Neural-network predictions for known or invented materials

- CsLiZrH6O6 [#14]: ML-r2SCAN+rVV10 hole effective mass along the c axis 8.8 m_0